Machine-learning estimates, not calculations

We ran ML-estimated HSE06 on the nearest-neighbour pair of an interstitial O atom and B at a site normally held by Ga in β-Ga2O3 and found that its binding energy evaluated at the host's own trapped hole's level is 0.94 eV. When the Cu_B-V_B pair in charge state -1 in zinc-blende BAs is calculated with estimated HSE06, the kinetic barrier to long-range diffusion is 3.45 eV. When the first-neighbour pair formed by the Sb_In substitutional defect and the In vacancy in bixbyite In2O3 (space group Ia-3) is calculated with ML-estimated HSE06 (remark: shallow levels aren't counted), the +2/-1 level relative to the VBM is 1.51 eV. When the Ag-on-Si substitution paired with the Li-on-Si substitution at nearest-neighbour distance in diamond cubic Si (space group Fd-3m) is calculated with estimated HSE06 (remark: shallow levels aren't counted), the 0/-1 thermodynamic level (from VBM) is 0.6 eV. We ran estimated HSE06 on Be on the Ga sublattice next to W substituting for In in crystalline InGaZnO4, with Ga and Zn ordered in rows and found that its binding energy (positive if they attract) (between neutral defects) is 2.54 eV. When Al on the Zr sublattice immediately neighbouring a single F interstitial in HfZrO4 (space group Pc) (an ordered alloy) is calculated with surrogate HSE06, the binding energy with the Fermi level at the host's own trapped hole's level is 0.97 eV. When the 1NN complex of a single Al interstitial with an extra Cu atom between lattice sites in alpha-Al2O3 (space group R-3c) is calculated with ML-HSE06, the pair binding energy at total charge +4 is -0.69 eV. When N substituting for O paired with Sc on the Hf site in polar orthorhombic HfO2 (space group Pca21) is calculated with ML-HSE06, the binding energy, neutral complex from neutral partners is 1.43 eV.